A fitted model's guesses (not simulated directly):

- amorphous La64P36 oxide: ML-r2SCAN+rVV10 (remark: a learned potential made the glass) formation energy -3.37 eV/atom
- amorphous silicon-sulfur (16 at.% Si and 84 at.% S): ML-r2SCAN+rVV10 (remark: a learned potential made the glass) formation energy -0.26 eV/atom
- a-Nb-Al-In-O (cation ratio Nb:Al:In = 40:35:25): ML-r2SCAN+rVV10 (remark: a learned potential made the glass) formation energy -2.75 eV/atom
- amorphous Sr-doped TiO2 (22 cation % Sr): ML-r2SCAN+rVV10 (remark: a learned potential made the glass) formation energy -3.37 eV/atom
- a-Zr31.2Bi5.5O48.8N14.6: ML-r2SCAN+rVV10 (remark: a learned potential made the glass) formation energy -2.92 eV/atom
- amorphous Zr43Al36Co21 oxide: ML-r2SCAN+rVV10 (remark: a learned potential made the glass) formation energy -3.21 eV/atom
- a-Sn-In-Ge-O (cation ratio Sn:In:Ge = 45:43:12): ML-r2SCAN+rVV10 (remark: a learned potential made the glass) formation energy -1.76 eV/atom
- a-Ge7Te3: ML-r2SCAN+rVV10 (remark: a learned potential made the glass) formation energy 0.15 eV/atom
- a-(Hf0.63Ti0.37)O2: ML-r2SCAN+rVV10 (remark: a learned potential made the glass) formation energy -3.58 eV/atom
- amorphous Zr55Hf23Ge22 oxide: ML-r2SCAN+rVV10 (remark: a learned potential made the glass) formation energy -3.26 eV/atom
- amorphous zirconium-tellurium-selenium-sulfur (48 at.% Zr, 17 at.% Te, 17 at.% Se and 18 at.% S): ML-r2SCAN+rVV10 (remark: a learned potential made the glass) formation energy -1.15 eV/atom
- amorphous Si68Sc32 oxynitride with 18% N: ML-r2SCAN+rVV10 (remark: a learned potential made the glass) formation energy -2.83 eV/atom
- amorphous In52Ge33Si15 oxide: ML-r2SCAN+rVV10 (remark: a learned potential made the glass) formation energy -1.95 eV/atom
- amorphous In57Zn18Hf13Mg12 oxide: ML-r2SCAN+rVV10 (remark: a learned potential made the glass) formation energy -2.16 eV/atom
- amorphous Mg74Ta19Al7 oxide: ML-r2SCAN+rVV10 (remark: a learned potential made the glass) formation energy -3.00 eV/atom
- amorphous Zr59Y27P14 oxide: ML-r2SCAN+rVV10 (remark: a learned potential made the glass) formation energy -3.57 eV/atom
- manganese-tungsten-boron metallic glass (67 at.% Mn, 3 at.% W and 30 at.% B): ML-r²SCAN (remark: a learned potential made the glass) formation energy 0.04 eV/atom
- a-Sn-In-Ga-Si-O (cation ratio Sn:In:Ga:Si = 36:23:23:18): ML-r2SCAN+rVV10 (remark: a learned potential made the glass) formation energy -2.03 eV/atom
- amorphous Nb67Si33 oxynitride with 39% N: ML-r2SCAN+rVV10 (remark: a learned potential made the glass) formation energy -2.14 eV/atom
- amorphous Fe36Hf24Zr22Al18 oxide: ML-r2SCAN+rVV10 (remark: a learned potential made the glass) formation energy -3.13 eV/atom
- a-B-Ti-Ba-O (cation ratio B:Ti:Ba = 72:18:10): ML-r2SCAN+rVV10 (remark: a learned potential made the glass) formation energy -2.77 eV/atom
- amorphous Ir27Ti17Ca56: ML-r²SCAN (remark: a learned potential made the glass) formation energy -0.21 eV/atom
- amorphous Zr44Ir18Ni25P13: ML-r²SCAN (remark: a learned potential made the glass) formation energy -0.71 eV/atom
- amorphous As9Te78Se13: ML-r2SCAN+rVV10 (remark: a learned potential made the glass) formation energy 0.12 eV/atom
- amorphous germanium-tellurium-selenium (24 at.% Ge, 32 at.% Te and 44 at.% Se): ML-r2SCAN+rVV10 (remark: a learned potential made the glass) formation energy -0.08 eV/atom
- a-(La0.53Al0.47)2O3: ML-r2SCAN+rVV10 (remark: a learned potential made the glass) formation energy -3.52 eV/atom
- amorphous germanium-tellurium-selenium-sulfur (16 at.% Ge, 21 at.% Te, 30 at.% Se and 33 at.% S): ML-r2SCAN+rVV10 (remark: a learned potential made the glass) formation energy -0.07 eV/atom
- amorphous silicon-nitrogen-oxygen (82 at.% Si, 11 at.% N and 7 at.% O, ρ = 2.374 g/cm³): ML-r2SCAN+rVV10 (remark: a learned potential made the glass) formation energy -0.24 eV/atom
- a-Y-Sr-La-O (cation ratio Y:Sr:La = 49:31:20): ML-r2SCAN+rVV10 (remark: a learned potential made the glass) formation energy -3.52 eV/atom
- a-Hf23.7Y9.6Si3.7O50.4N12.6: ML-r2SCAN+rVV10 (remark: a learned potential made the glass) formation energy -3.27 eV/atom
- a-Si0.273B0.345N0.382:H (45 at.% H, ρ = 2.153 g/cm³): ML-r2SCAN+rVV10 (remark: a learned potential made the glass) formation energy -0.36 eV/atom
- amorphous La49Hf30Zr21 oxide: ML-r2SCAN+rVV10 (remark: a learned potential made the glass) formation energy -3.75 eV/atom